compound & space group & theory & electron band mass [m0] \\
\hline
AcY$_{2}$TaO$_{7}$ & Cmcm & ML-r²SCAN & 1.7 \\